Values estimated by a neural network for known or invented materials (not first-principles results):

When Si–B–Al–O–N glass (20.5 at.% Si, 9.5 at.% B, 8 at.% Al, 52.2 at.% O and 9.9 at.% N) is calculated with ML-DFT-r2SCAN (remark: a learned potential made the glass), the total dielectric constant (electronic + ionic) is 4.85. When amorphous Zr75Al19Ta6 oxide is calculated with ML-DFT-r2SCAN (remark: a learned potential made the glass), the total dielectric constant (electronic + ionic) is 21.0. When Si–B–Ca–O–N glass (27.3 at.% Si, 7.5 at.% B, 2.6 at.% Ca, 50.7 at.% O and 11.9 at.% N) is calculated with ML-DFT-r2SCAN (remark: a learned potential made the glass), the total dielectric constant (electronic + ionic) is 5.04. We ran ML-DFT-r2SCAN on Si₁₅.₅Y₁₀.₇B₇.₄Al₃.₃O₆₃.₁ glass (remark: a learned potential made the glass) and found that its total dielectric constant (electronic + ionic) is 8.0.